Estimates for ideal, clean interfaces

| crystal | method | remark | work of separation [J/m²] |
|---|---|---|---|
| Fm$\bar{3}$m Cu (110) on P6$_3$/mmc Ti$_2$GaC (10$\bar{1}$0) | estimated r2SCAN+rVV10 | - | 2.04 |
| R$\bar{3}$m PdCoO$_2$ (01$\bar{1}$5) on Fm$\bar{3}$m TiC (100) | estimated r2SCAN+rVV10 | - | 1.94 |
| Pm$\bar{3}$m LaSn$_3$ (100) on Pnma IrSi (101) | estimated r2SCAN+rVV10 | - | 2.3 |
| P2$_1$/m HfTe$_3$ (001) on Fd$\bar{3}$m SrPd$_2$ (100) | estimated r2SCAN+rVV10 | - | 1.53 |
| Fm$\bar{3}$m NiO (100) on R$\bar{3}$m CuRhO$_2$ (01$\bar{1}$2) | estimated r2SCAN+rVV10 | - | 2.28 |
| Zn (0001)/baddeleyite-structured HfO$_2$ ($\bar{1}$11) | estimated r2SCAN+rVV10 | this method failed a lab check: a work of adhesion's change between two substrates | 0.65 |
| Fd-3m La2Zr2O7(110) on P21/m HfSe3(001) | estimated r2SCAN+rVV10 | - | 0.31 |
| P4$_3$2$_1$2 Cu$_2$S (102) on Fd$\bar{3}$m Ge (111) | estimated r2SCAN+rVV10 | - | 1.35 |
| Fm-3m Au(100) on Pna21 BiInO3(100) | estimated r2SCAN+rVV10 | this method failed a lab check: work of separation | 0.95 |
| I4$_1$/amd WB (001) on P$\bar{6}$m2 MoC (10$\bar{1}$0) | estimated r2SCAN+rVV10 | - | 4.92 |
| P63mc InN(10-10) on Cm InGa3N4(010) [wurtzite (11-20)] | estimated r2SCAN+rVV10 | - | 1.82 |
| Pm-3m HfRu(111) on P6/mmm YGa2(10-11) | estimated r2SCAN+rVV10 | - | 3.6 |